Neural-network predictions for materials that may not exist:

Q: What does ML-r2SCAN+rVV10 give for a-Zr<sub>41</sub>N<sub>19</sub>Fe<sub>40</sub> (2.895 g/cm3) (remark: a learned potential made the glass)?
A: The formation energy is -0.31 eV per atom.

Q: What does ML-r2SCAN+rVV10 give for amorphous 60.2ZnO-20.4SnO<sub>2</sub>-7.5In<sub>2</sub>O<sub>3</sub>-11.8SiO<sub>2</sub> (mol%) (remark: a learned potential made the glass)?
A: The formation energy is -1.83 eV per atom.